These calculated values have been blurred a little, so none is exact.

Applied to interstitial chromium (Cr_{i}) diffusion in polar orthorhombic HfO2 (Pca21, orthorhombic, charge state 0, unpaired electrons: 2) (remark: If the spin changes on the way, to 4 unpaired electrons, the barrier in r2SCAN could be as low as 1.75 eV; If the spin changes on the way, to 4 unpaired electrons, the barrier in HSE06 could be as low as 1.60 eV), approximate HSE06 gives the migration barrier (along [0 0 1]) as 2.42 eV.
As for the PbZrO3/LaScO3 interface on a (001) SrSnO3 substrate (remark: this method failed a lab check: barrier for electrons), the electron barrier from the first layer into the second with approximate dielectric-dependent hybrid + spin-orbit coupling comes out at 1.9 eV.
Question: For Ge on Si's site next to interstitial F in 4H-SiC (P63mc), what is the binding energy (positive if they attract) (Fermi level at the valence band's top) in approximate HSE06? Answer: about 0.10 eV.
Note that the approximate r2SCAN (Ansatz, unrelaxed, k points: 2) segregation energy from the bulk for Al for Ge in the film (site 6, with 3 Ti, 1 Ge and 2 Si as neighbours) at a contact of amorphous Ti0.33(Si,Ge)0.67 on Si0.5Ge0.5, sample 3 is about -0.46 eV.
